Estimates, from a fitted model

# ML-estimated fundamental gap [eV]; ML-estimated volume per atom [Å³/atom]; ML-estimated Young's modulus [GPa]; ML-estimated highest zone-center phonon frequency [cm⁻¹]; ML-estimated ΔH_f [eV/atom]
AsBr3O (space group Pnma): 2.9 28 14.6 770 -0.62
Sn<sub>0.8</sub>Pb<sub>0.2</sub>O: 1.2 18.4 60 530 -1.43
RbDy<sub>2</sub>Cu<sub>3</sub>S<sub>5</sub>: 2.1 21 81 330 -1.43
TeO: 2.2 18.9 58 530 -0.81
Al<sub>0.4</sub>In<sub>0.6</sub>N: 2.4 13.1 203 740 -0.68
EuDyAgS3: 2.0 23 77 260 -1.86
SrBr<sub>0.7</sub>Cl<sub>0.3</sub>I: 5.4 34 30.7 180 -2.29
potassium tin mercury telluride (K2SnHgTe4): 1.1 34 22.9 190 -0.63